Machine-learning estimates, not calculations

C_Al–Hf_Al in theta-Al2O3 was studied in ML-predicted HSE (remark: shallow levels aren't counted), where its (-2/-3) triple acceptor level above the valence band equals 6.24 eV. Al_Hf–V_Hf in monoclinic HfO2 [P21/c] was studied in ML-estimated HSE (remark: shallow levels aren't counted), where its (-1/-3) transition level above the valence band equals 2.05 eV. Within ML-HSE, a vacancy of O next to interstitial C in bixbyite In2O3 [Ia-3] (remark: shallow levels aren't counted) is found to have a (+2/0) transition level above the valence band of 2.4 eV. O on C's site next to Te on C's site in 4H-SiC [P63mc] was studied in ML-HSE (remark: shallow levels aren't counted), where its (+2/0) transition level above the valence band equals 2.45 eV. Within ML-estimated HSE, Ge_Si–Te_O in alpha-quartz SiO2 [P3221] (remark: shallow levels aren't counted) is found to have a (+2/+1) double donor level above the valence band of 0.93 eV.